- AlAs0.4375P0.5625/GaAs on GaP(001): ML-HSE06 with spin–orbit coupling (remark: this method failed a lab check) hole barrier from the first layer into the second -1.0 eV
- platinum (space group P63/mmc), dilute limit of Mg doping: ML-DFT (r2SCAN) heat of solution from its element -2.5 eV
- Y2Au contact on BP (001): ML-DFT (r2SCAN) interface energy -0.1 J/m²
- aluminum chromium vanadium oxide (Al2CrV3O12) (space group C2/m): ML-r2SCAN+U (remark: without LO-TO splitting) top optical phonon 936 cm⁻¹
- La5YSc3Al3ZnGe6 (space group Pm), (001) surface: ML-DFT (r2SCAN) surface energy 0.9 J/m²
- SrCr2Ga2B (space group P4/mmm): ML-DFT (r2SCAN) plasma frequency 2.6 eV
- cesium niobium fluoride (Cs2NbF6) (space group P-3m1): ML-DFT (r2SCAN) estimated band gap 0.9 eV
- LaMg2PN4 (space group Pmn21): ML-DFT (r2SCAN) static permittivity 14
- ThTi4Cr12N15 (space group Amm2): ML-DFT (r2SCAN) resistivity at 300 K 107 μΩ cm
- Ta3V2PdPt4Au8 (space group Cmcm): ML-DFT (r2SCAN) plasma frequency 2.7 eV
- manganese scandium oxide (MnScO3) (space group P21/c): ML-DFT (r2SCAN) shear modulus 72 GPa
- strontium indium oxide (Sr2In2O5) (space group Ima2), native In interstitial (In_i), in the growth that favours it most: ML-r2SCAN with HSE06 band edges (remark: further charges may be stable) formation energy with Fermi level in mid gap 1.1 eV